Machine-learning estimates for materials that may not exist (not first-principles results)

triclinic LuY6NdO12 [P-1, no. 2] | ML-r2SCAN meta-GGA | average lattice thermal conductivity κ_L at room temperature without isotope scattering (Boltzmann transport equation, r2SCAN): 8.8 W/(m·K)
AgFe4F14 [C2/c] | ML-HSE06 hybrid DFT | estimated band gap E_g: 2.75 eV
RhGa3 [P42/mnm], neutral Rh vacancy, Rh-rich | ML-r2SCAN meta-GGA | E_form: 2.48 eV
K4ZnAs2 [R-3m] | ML-HSE06 hybrid DFT | high-frequency relative permittivity: 4.39
Rb2In8Si11Te4As10 [P-1], As on Te's site | ML-HSE06 hybrid DFT (remark: further charges may be stable) | ε(+1/0) − E_v: 0.01 eV
orthorhombic Nb4LaKO12 [Pmn21, no. 31] | ML-r2SCAN meta-GGA | effective mass of holes: 4.4 m_0
tetragonal YAsO4 [I41/a, no. 88], (0 0 1)-oriented surface | ML-r2SCAN+rVV10 | ionization potential (IP): 7.69 eV
triclinic ReNb3AgHo11O28 [P1, no. 1] | ML-r2SCAN meta-GGA | optical dielectric constant calculated with r2SCAN: 4.71
a-Si21.8Al11.5Ti3.7O52.3N10.7 | ML-r2SCAN meta-GGA (remark: a learned potential made the glass) | formation energy per atom (ΔE_f): -2.62 eV atom⁻¹
monoclinic Ca2Sr4S3O3 [P21/m, no. 11], calcium interstitial migration, ion charge: 2, path: the easiest | ML-HSE06 on a learned potential's paths | diffusion barrier: 0.81 eV
triclinic Al2Mg4Hf3La6O22 [P1, no. 1] | ML-r2SCAN meta-GGA | effective mass of holes: 4.0 m_0
Na(110) on LaGaO3(120) (orthorhombic perovskite type) | ML-r2SCAN+rVV10 (remark: this method failed a lab check) | W_sep: 0.94 J/m²
triclinic Re2W4SrSe8 [P-1, no. 2], (1 0 0)-oriented surface | ML-r2SCAN meta-GGA | specific surface energy: 0.43 J/m²
In0.9375Al0.0625P/In0.5625Al0.25Ga0.1875P on InP(001) | ML-HSE06 + spin-orbit coupling (remark: this method failed a lab check) | E_v(In0.9375Al0.0625P) - E_v(In0.5625Al0.25Ga0.1875P): -0.05 eV
SrNi4As2 [P42/mnm], (211) surface | ML-r2SCAN meta-GGA | specific surface energy: 1.03 J/m²
tetragonal Al2ScSi [P4/mmm, no. 123], (1 0 1)-oriented surface | ML-RPBE | RPBE-calculated nitrogen adsorption energy ΔE_N*: -0.95 eV
TiS2 [R-3m], Cl on S's site, in the growth that favours it most | ML-r2SCAN+rVV10 with HSE06 band edges (remark: further charges may be stable) | defect formation energy E^f for a mid-gap Fermi level: 0.09 eV
cubic AlMnAu2 [Fm-3m, no. 225], (1 1 0)-oriented surface | ML-r2SCAN meta-GGA | workfunction: 4.64 eV
trigonal CaMg2As2 [P3m1, no. 156], calcium on the magnesium site, under the most favorable growth conditions for the defect | ML-r2SCAN with HSE06 band edges (remark: further charges may be stable) | defect formation energy E^f for a mid-gap Fermi level: 0.52 eV
K3AcSc2Te6 [C2/m] | ML-r2SCAN and r2SCAN+rVV10 | high-frequency relative permittivity: 6.34
orthorhombic Sn4RhLa [Cmcm, no. 63], (0 1 0)-oriented surface | ML-RPBE | adsorption energy of COOH calculated with the RPBE functional: -0.16 eV
monoclinic MoCuCa2O6 [P21/c, no. 14], (0 1 0)-oriented surface, from the bulk band edges | ML-r2SCAN+U | ionization potential (IP): 6.38 eV
TiAl(101) on LiCl(001) (rock salt type) | ML-r2SCAN+rVV10 (remark: this method failed a lab check) | W_sep: 0.34 J/m²
ScGa2S4 [R-3m], (10-14) surface | ML-rev-vdW-DF2 | workfunction: 4.52 eV
hexagonal AlN(10-10)/cubic MgS(100) interface | ML-r2SCAN+rVV10 with HSE06 band edges | E_v(AlN) - E_v(MgS): -0.60 eV
tetragonal Ni3Zn9La4B4 [P4mm, no. 99] | ML-r2SCAN meta-GGA | room-temperature resistivity: 61 μΩ-cm
Tl2ReO5 [I4/m] | ML-HSE06 hybrid DFT (remark: without LO-TO splitting) | maximum zone-center phonon frequency (no LO-TO splitting): 944 1/cm
monoclinic ScTaO4(010)/rhombohedral RbLaSe2(10-14) interface | ML-r2SCAN+rVV10 with HSE06 band edges | E_v(ScTaO4) - E_v(RbLaSe2): -2.62 eV
tetragonal Sn [I41/amd, no. 141], dilute solid solution of phosphorus | ML-r2SCAN meta-GGA | enthalpy of solution from the pure element: 0.60 eV
AgNbO3/LaAlO3 on GdScO3(001) | an ML model of a dielectric-dependent hybrid + spin-orbit coupling (remark: this method failed a lab check) | E_c(LaAlO3) - E_c(AgNbO3): 2.39 eV
tetragonal SnPtZnO4 [P4122, no. 91] | ML-r2SCAN+U | B_0: 166 GPa
β-Al0.75In0.25GaO3/β-AlGaO3 on β-Al0.75In0.5Ga0.75O3(−201) | an ML model of a dielectric-dependent hybrid + spin-orbit coupling (remark: this method failed a lab check) | E_v(β-Al0.75In0.25GaO3) - E_v(β-AlGaO3): 0.19 eV